ML estimates for possibly hypothetical materials (not first-principles results).

crystal  functional  remark  result
film of cubic PbSe(100) on cubic Ho₂O₃(110)  ML-r²SCAN+rVV10  this method failed a lab check  ideal work of separation (W_sep) 0.75 J m-2
Ge₀.₅₉Te₀.₂₇Se₀.₁₄ glass  ML-DFT-r2SCAN  a learned potential made the glass  DC dielectric constant 26.5